amorphous Zn60In22Zr18 oxide
functional: ML-r²SCAN+rVV10
remark: a learned potential made the glass
elastic modulus: 103 GPa

monoclinic Au2MgSnO6 (P21/c), (001) slab
functional: ML-r²SCAN+rVV10
γ_surf: 1.3 J/m2

orthorhombic Ba2Bi3O6 (Amm2)
functional: ML-HSE06
predicted E_gap: 0.0 eV

BeAu deposited on Ga2AsP(001)
functional: ML-r²SCAN with HSE06 band edges
remark: this method failed a lab check
Ec − EF at the interface: 1.2 eV

orthorhombic Hf3B3C (Cmcm)
functional: ML-r2SCAN
bulk modulus: 230 GPa

rhombohedral CdYSbSe (R3m), palladium interstitial
functional: an ML model of the study of a defect (r²SCAN, against HSE06's band edges)
remark: further charges may be stable
defect formation energy E_f (EF at midgap, most favorable chemical potentials): 1.1 eV

tetragonal Ga2SnTe (P-4m2), (112) slab
functional: ML-r2SCAN
E_vac − E_VBM: 4.6 eV

amorphous Nb0.9Ge0.1O2.45 in contact with GaN
functional: ML-r²SCAN with hybrid band edges
remark: a learned potential made the glass; this method failed a lab check
conduction-edge offset (insulator minus the semiconductor): 0.8 eV